Machine-learned estimates follow: all values approximate what the named method would give, and none is a calculation or measurement. Some random noise has been added.

Modelling a single Hf atom replacing Ge in the first coordination shell of Ti at an interstitial site in Ge with estimated HSE06, one finds that the binding energy (energy released when two neutral defects form a neutral pair) is 1.6 eV.
For a complex of one Ag atom in an interstitial position and the In-on-Si substitution at nearest-neighbour separation in SiGe (remark: all defects neutral), the estimated HSE06 defect-defect binding energy is about 1.41 eV.
Modelling H occupying one Si site next to substitutional Cd on the Ge site in SiGe with estimated HSE06, one finds that the defect binding energy (pair and separate parts all uncharged, positive means bound) is 1.9 eV.
Within the estimated HSE06 approximation, the pair binding energy (energy of the isolated neutral defects minus that of the neutral pair) for one Sr atom in place of a host Ge atom as a nearest neighbour of a single Mo interstitial in Ge takes the value 2.15 eV.
Estimated HSE06 puts the neutral-interstitial binding energy for a single Ti interstitial attached to a vacancy whose nearest neighbours include two Bi in silicon at 1.8 eV.
For the defect-pair binding energy (all species neutral, positive for attraction) of Al at a site normally held by Si in the first coordination shell of N at a site normally held by Si in SiGe, estimated HSE06 yields 1.3 eV.
Result for the dopant-decorated vacancy B2V in Si (Fd-3m) with an interstitial Mo atom attached (remark: all defects neutral), estimated HSE06 level, stepwise interstitial binding energy: 3.7 eV.
When a defect pair in germanium with Li at an interstitial site next to an interstitial Al atom (remark: all defects neutral) is treated with estimated HSE06, the binding energy is 0.6 eV.
For reference, the estimated HSE06 neutral-pair binding energy (positive when the pair is more stable than its separate neutral parts) for Se at a site normally held by Ge and Cl at a site normally held by Ge side by side in germanium is 1.99 eV.
The table lists the estimated HSE06 pair binding strength (energy by which the neutral pair lies below its separate neutral constituents) for the nearest-neighbour configuration of substitutional Sb on the Si site and substitutional Sb on the Ge site in SiGe, ordered as zinc blende (the real alloy is random) as 0.3 eV.
The interstitial binding energy (relative to the existing neutral cluster and a distant neutral interstitial, positive if bound) for the complex formed when one Ru atom in an interstitial position joins the MgV complex in Si, according to estimated HSE06, is 3.3 eV.
The table lists the estimated HSE06 cumulative binding energy for the PAs3V cluster in silicon (remark: all defects neutral) as about 6.8 eV.
In estimated HSE06, the pairing energy (isolated neutral defects minus neutral pair, positive if bound) associated with one S atom in an interstitial position and H substituting for Si in adjacent positions in the SiGe, ordered as zinc blende (the real alloy is random) lattice is 3.3 eV.
The estimated HSE06 functional places the complex binding energy (sum of the two neutral formation energies minus that of the neutral pair) for one Cu atom in an interstitial position and La on the Si sublattice in adjacent positions in the SiGe lattice at 2.32 eV.
For one Ta atom in an interstitial position bound to the dopant-decorated vacancy Te4V in germanium, estimated HSE06 gives the incremental binding energy (separate cluster and interstitial minus the combined complex, all neutral) as about 1.2 eV.
The short answer is that the estimated HSE06 neutral-state binding energy for a pair of adjacent defects in SiGe, ordered as zinc blende (the real alloy is random) comprising one Li atom in an interstitial position and Pd at a site normally held by Si is 1.5 eV.
